Estimated by a model fitted to DFT

estimated r²SCAN+rVV10 gives P6₃/mmc Ho (101̄1) grown on P3̄m1 CaMg₂Bi₂ (0001) (remark: this method failed a lab check: work of separation) an ideal work of separation of 1.51 J/m2.